Estimated by a model fitted to DFT

{"formula": "wurtzite BeO", "case": "Nb_Be–V_Be complex in the -1 charge state", "xc": "ML-HSE06", "migration enthalpy [eV]": 2.62}
{"formula": "Cu2O", "sg": "Pn-3m", "case": "Si(i)^+2, cuprite", "xc": "surrogate r2SCAN", "migration barrier [eV]": 0.78}
{"formula": "GeO2", "sg": "P3121", "case": "interstitial B atoms in the -1 charge state, α-quartz", "xc": "surrogate HSE06", "diffusion barrier [eV]": 2.25}
{"formula": "Sc2O3", "sg": "Ia-3", "case": "diffusing Pt interstitials, q = +2, bixbyite", "xc": "ML-HSE06", "long-range migration barrier [eV]": 1.95}
{"formula": "Ga2O3", "sg": "C2/m", "case": "interstitial phosphorus diffusion, β-phase, charge -1", "xc": "ML-predicted r2SCAN", "hopping barrier for long-range diffusion [eV]": 0.87}
{"formula": "Al2O3", "sg": "R-3c", "case": "interstitial Ta in charge state +3, corundum", "xc": "ML-estimated r2SCAN", "diffusion barrier [eV]": 3.35}
{"formula": "silicon", "case": "substitutional N on the Si sublattice diffusing with a Si vacancy in the +1 charge state", "xc": "ML-estimated r2SCAN", "migration barrier [eV]": 2.75}
{"formula": "SiO2", "sg": "P3221", "case": "+1 state of As on the O site paired with a O vacancy, α-quartz", "xc": "ML-predicted r2SCAN", "long-range migration barrier [eV]": 3.98}